A fitted model's guesses for known or invented materials (not simulated directly)

MgAlReB<sub>4</sub>Ru<sub>4</sub> (I4/mmm, tetragonal) by ML-r²SCAN -> second-order elastic constant C<sub>33</sub> 391 GPa
Au<sub>4</sub>Ir<sub>2</sub>LaCa (R-3m, rhombohedral) by ML-r²SCAN -> absorptive part ε<sub>2</sub> of the complex permittivity for 633 nm light 20
Pb3Se2Cl2 (C2/m) by ML-r2SCAN+rVV10 -> m*<sub>DOS</sub>,h 0.7 mₑ
TiPtS<sub>2</sub> (R-3m, rhombohedral) by ML-r²SCAN -> N(E<sub>F</sub>) 0.33 per eV per atom